A fitted model's guesses:

ML-r²SCAN run on ScCd on amorphous SiO2 (remark: a learned potential made the glass; this method failed a lab check) finished: effective work function (EWF) = 3.52 eV